crystal & symmetry & system & theory & remark & result \\
\hline
indium(101) bonded to gallium phosphate (01−12) & - & - & ML-r2SCAN+rVV10 & this method failed a lab check & reversible work per unit area to separate the interface into two free surfaces 0.54 J/m² \\
Y2NiCoO6 & R-3 & (10-14) surface & ML-r2SCAN & - & surface energy σ 1.40 J/m² \\
RuAl(110) on O-ended PtCoO2(0001) (delafossite structure) & - & - & ML-r2SCAN+rVV10 & this method failed a lab check & reversible work per unit area to separate the interface into two free surfaces 3.55 J/m² \\
a-Y64Sn26Si10 & - & - & ML-r2SCAN with HSE06's shift & a learned potential made the glass; this method failed a lab check & predicted Eg (Tauc) 2.17 eV \\
SnSb2Te4(0001) (R-3m)/BaAgP(0001) (P6_3/mmc) stack & - & - & ML-r2SCAN+rVV10 & this method failed a lab check & work per unit area to separate the interface into two free surfaces 0.63 J/m² \\
Ga2AsSb(110) contacted by erbium dihydride & - & - & ML-r2SCAN with HSE06 band edges & this method failed a lab check; 4f levels left out & φBn 0.00 eV \\
Cs2MgSnBr6 & P21/c & interstitial C & an ML model of the study of a defect (r2SCAN+rVV10, against HSE06's band edges) & further charges may be stable & defect formation enthalpy at mid-gap EF under the growth conditions most favourable to the defect 4.35 eV \\
AgMn on amorphous ZrO2 & - & - & ML-r2SCAN & a learned potential made the glass & unrelaxed work of adhesion 0.58 J/m² \\
TlH2I & R-3m & at 300 K & ML-r2SCAN+rVV10 & - & isotope-pure lattice thermal conductivity (LTC) 0.89 W m⁻¹ K⁻¹ \\
Cu1 Sn3 Zr5 & P6_3/mcm & - & ML-r2SCAN & - & heat of formation -0.58 eV/atom \\
P4/nmm BaHI(001) on P63mc ZnS(0001)A [4H polytype] & - & - & ML-r2SCAN+rVV10 & this method failed a lab check & work per unit area to separate the interface into two free surfaces 0.32 J/m² \\
melt-quenched amorphous Ga6Ge11Te83 & - & - & ML-HSE06 & a learned potential made the glass & predicted gap without tail states 1.22 eV \\
AlGaAs2(001) contacted by ZrNi2Si2 & - & - & ML-r2SCAN & - & areal energy density of the interface 1.00 J/m² \\
F5 In1 Pd1 & C222_1 & - & ML-r2SCAN & without LO-TO splitting & maximum zone-center phonon frequency (no LO-TO splitting) 571 cm-1 \\
indium titanate (In2TiO5) & Pnma & Ti-site Nb & ML-HSE06 & further charges may be stable & (+1/0) donor level above the valence band 3.68 eV \\
Cl6 Na2 Pa1 & P4_2/mnm & - & ML-r2SCAN+rVV10 & - & effective mass of electrons 25.9 mₑ \\
Ca2La3Ga9FeS21 & C2 & S migration by the vacancy mechanism, charge: -2, path: the easiest & ML-r2SCAN on a learned potential's paths & - & Em 0.97 eV \\
AlGaN2(10-10) contacted by Lu3Si5 & - & - & ML-r2SCAN & - & areal energy density of the interface 0.18 J/m² \\
Ca3 Mo1 N4 & Pbca & - & ML-r2SCAN & - & static k value 12.0 \\
lithium(110) bonded to tin dioxide (101) & - & - & ML-r2SCAN+rVV10 with HSE06 band edges & - & φBn -0.49 eV \\
cerium(111) bonded to magnesium titanate (10−14) & - & - & ML-r2SCAN+rVV10 & this method failed a lab check & reversible work per unit area to separate the interface into two free surfaces 1.76 J/m² \\
Co2 Pd9 Tl1 & P4/mmm & - & ML-r2SCAN & - & heat of formation -0.06 eV/atom \\
P6/mmm YGa2(10-11) on P-6m2 GaSe(0001) & - & - & ML-r2SCAN+rVV10 with HSE06 band edges & this method failed a lab check & φBn 0.32 eV \\
(130)-oriented In2 Sr5 surface & Ibam & - & ML-RPBE & - & C adsorption energy (RPBE) 2.95 eV \\